Surrogate-model predictions

## zinc-blende InP [#216], Li–Ge complex (Li_{i}–Ge_{In})
ML-estimated DFT-HSE06 results
pairing energy for (Ge_{In}-Li_{i})[2+] formed from Ge_{In}[1+] + Li_{i}[1+] (positive = bound): -0.36 eV

## c-Si, Ge–Ag complex (Ge_{Si}–Ag_{Si})
ML-predicted DFT-HSE06 results
pairing energy for p-type limit, EF = Ev (positive = bound): 0.14 eV

## ZnGaInO4 [#10], Ga–Ba complex (Ga_{Zn}–Ba_{In}), an ordered alloy
ML-DFT-HSE06 results
remark: shallow levels aren't counted
(2+/1+) CTL above the VBM: 0.18 eV

## alpha-Al2O3, Ge–As complex (Ge_{Al}–As_{O})
ML-estimated DFT-HSE06 results
remark: shallow levels aren't counted
(3+/2+) CTL below the CBM: 6.74 eV

## wurtzite AlN [P63mc], Lu on Al's site next to Ti on Al's site
surrogate DFT-HSE06 results
pairing energy for (Lu_{Al}-Ti_{Al})[1−] formed from Lu_{Al}[0] + Ti_{Al}[1−] (positive = bound): 0.29 eV

## zircon-type ZrSiO4, Mg–As complex (Mg_{Zr}–As_{Zr})
estimated DFT-HSE06 results
pairing energy for p-type limit, EF = Ev (positive = bound): 0.24 eV

## wurtzite GaN, Ga–Ga complex (Ga_{i}–Ga_{i})
ML-predicted DFT-HSE06 results
pairing energy for n-type limit, EF = Ec (positive = bound): 1.37 eV

## beta-Ga2O3, vacancy–Na complex (v_{O}–Na_{Ga})
estimated DFT-HSE06 results
pairing energy for (Na_{Ga}-v_{O})[2+] formed from Na_{Ga}[0] + v_{O}[2+] (positive = bound): 1.23 eV